Estimated by a model fitted to DFT

[estimated r2SCAN] α-Al2O3, Te_O-V_O pair, q = 0: energy barrier for diffusion (excluding formation) = 4.99 eV
[ML-estimated HSE06] sinoite (Si2N2O), O vacancy paired with interstitial H: binding energy with pair and constituents neutral = 1.76 eV
[ML-estimated HSE06] hexagonal GaN, Nb_Ga-S_N pair: energy gain upon Nb_Ga(+2) + S_N(+1) → Nb_Ga–S_N(+3) = -1.18 eV
[ML-estimated HSE06] rhombohedral LaAlO3, substitutional P on the Al site as a nearest neighbour of Be at a site normally held by Al: complex binding energy for total charge +3 = 0.03 eV